Ti3Zn2Ag3Ru8 [Pm]; ML-r²SCAN; ħω_p: 3.5 eV
SrIn2O4 [Pmna], In vacancy, in the growth that favours it most; ML-r2SCAN with HSE06 band edges (remark: further charges may be stable); energy of defect formation with the Fermi level at the gap centre: 4.1 eV
WS2 [P63/mmc], interstitial H, in the growth that favours it most; ML-r2SCAN+rVV10 with HSE06 band edges (remark: further charges may be stable); energy of defect formation with the Fermi level at the gap centre: 2.2 eV
Zn3Ga10Ni2Mo5 [Pcca]; ML-r2SCAN+rVV10; estimated band gap: 0.0 eV
TlMnScSe3 [Cmcm], (001)-oriented surface; ML-r2SCAN+rVV10; valence band maximum below the vacuum level: 5.1 eV
Sc3Ga10Sb8P17 [R-3]; ML-r²SCAN; static εr: 19
Bi(0001) on In2O3(0001) (corundum type); ML-r2SCAN+rVV10 (remark: this method failed a lab check); separation work: 0.7 J/m^2
amorphous Si66Sc28Ni6 oxide; an ML model of a learned potential; density ρ: 2.6 g cm⁻³
melt-quenched amorphous SiO2-Al2O3-Y2O3 (24.8 mol% Al2O3 and 13.1 mol% Y2O3, balance SiO2); ML-r²SCAN (remark: a learned potential made the glass); estimated band gap including tail states: 4.6 eV
Na2WO4 [Fddd]; ML-HSE06, on the structure from r2SCAN+U+rVV10; electronic part of the relative permittivity (εel): 2.6
amorphous Si55Al35Sr10 oxide; ML-r²SCAN (remark: a learned potential made the glass); static dielectric constant: 5.9
BaZnGaF7 [P21/c], (11-1)-oriented surface, from the bulk band edges; ML-r²SCAN; valence band maximum below the vacuum level: 8.7 eV
MnHPO3 [P21/c], absolute temperature 300 K; ML-r2SCAN+U; lattice thermal conductivity κ_pure of isotopically pure material: 3.1 W m-1 K-1
bilayer NbReO4; ML-r2SCAN+rVV10 (remark: this method failed a lab check); work of adhesion (Wad): 0.44 J/m^2
GaAs0.5Sb0.5/In0.4375Al0.25Ga0.3125As0.4375P0.5625 heterojunction, (110) orientation, at the in-plane lattice constant of AlAs0.1875P0.8125; ML-HSE06+SOC (remark: this method failed a lab check); VBO (GaAs0.5Sb0.5 relative to In0.4375Al0.25Ga0.3125As0.4375P0.5625): 1.0 eV
Cs3InO3 [P21/c]; ML-r2SCAN+rVV10; mean κ_lat at 300 K with no phonon–isotope scattering (r2SCAN phonon BTE): 0.7 W m-1 K-1
Li3La2ScSi3O12 [Pnma]; ML-r²SCAN; ε_elec from r2SCAN: 3.2
BaWTeO5F2 [P21/c]; ML-r²SCAN; effective mass of holes: 2.8 m0
RuAl(110) on bixbyite-structured Sc2O3(110); ML-r2SCAN+rVV10 with HSE06 band edges; electron injection barrier: 2.2 eV
Sc4Al10Fe5Cu6S9O6 [P-1], interstitial P (P_i); an ML model of the study of a defect (r2SCAN, against HSE06's band edges) (remark: further charges may be stable); defect formation energy at mid-gap under the most favorable growth conditions: 2.8 eV
Al2Zn3Ga4O12 [P2/c], (010)-oriented surface; ML-RPBE; H adsorption energy (RPBE): 0.3 eV
Ag2HgGeTe3Se [Cm], (010)-oriented surface, from the bulk band edges; ML-r2SCAN+rVV10; valence band maximum below the vacuum level: 5.3 eV
LaGaO3 [Pnma], (121) surface; ML-r²SCAN; valence band maximum below the vacuum level: 6.4 eV
PdAl [P213], interchange of one Al atom and one Pd atom, charge: 0; ML-r²SCAN; E_f (close antisite pair): 2.5 eV
CoSb3As2Ru3 [P-4]; ML-r2SCAN+rVV10; ΔHf: -0.2 eV per atom
a-HfO2 with a NbIr overlayer, with 2 interfacial O atoms per nm²; ML-r²SCAN (remark: a learned potential made the glass); unrelaxed interfacial separation energy per unit area: 3.7 J/m^2
a-HfO2 with a crystalline Mo3TaC4 overlayer; ML-r²SCAN (remark: a learned potential made the glass; this method failed a lab check); Φm,eff: 4.3 eV
LaGa2Ni4Sn [P-43m]; ML-r²SCAN; ΔHf: -0.3 eV per atom
NbSi2/F-terminated diamond(111) interface; ML-r2SCAN with HSE06 band edges (remark: this method failed a lab check); electron injection barrier: 0.9 eV
Al2CdGa2Sb2As2Se [P-1]; ML-r2SCAN+rVV10; modulus of rigidity (G): 31 GPa
CaNb2O4(100) (Pbcm) deposited on CaCN2(01-12) (R-3m); ML-r2SCAN+rVV10 with HSE06 band edges; VBO (CaNb2O4 relative to CaCN2): 2.7 eV
Pd3Pb on SiGe(001); ML-r2SCAN with HSE06 band edges (remark: this method failed a lab check); electron injection barrier: 0.7 eV